# Predictions of a model fitted to DFT for real and hypothetical materials

[ML-HSE06] PdPtSe₂ in P4₂/m, no. 84: estimated min. direct gap = 0.80 eV